Estimates, from a fitted model

# ML-estimated bandgap [electron volts]
Ba₅(Ru₇O₁₃)₂ | 0.19
Li₆Ce₃Si₂P₆O₂₈ | 3.5
Sb₁.₆As₀.₄S₃ | 1.7
BaRh₂Se₄ | 0.8
Ge₂Sb₂O₇ | 4.0
Cs₂Zn₃S₄ | 4.0
NiAlGaTeO3 (P1) | 1.8
Zn₀.₈₁Ga₀.₁₉S | 3.4
Sr₂TiSi₀.₂₅Ge₀.₇₅O₆ | 3.2
Tb₂Ti₁.₄Se₀.₆O₇ | 3.4
KSrTl₂As₃S₈ | 2.1
Er₀.₉₉La₀.₀₁In₃S₆ | 1.2
Nd₀.₂₉Mn₁.₇₁Se₃ | 1.0
Pb₁.₈Ba₀.₂WO₅ | 3.7
Cu₂ZnSn₀.₂₇Ge₀.₇₃Se₄ | 1.2
Bi₂WO₅ | 2.5
YbAs0.15Sb1.85S4 | 1.2
BaEr₂NiS₅ | 1.3
Li₂SeO₃ | 5.3
tetragonal Cu₁.₆Cd₁.₂₅Sn₀.₈₈₂Ge₀.₀₉₈Te₄ (I4̄, #82) | 0.73
Ga1.4Cu0.6Se2.2 | 1.6
Mg₀.₉Ni₀.₁Bi₂O₆ | 1.8
Cs₂Zn₃Si₅O₁₄ | 6.2
Ag₆AsBrO₅ | 1.7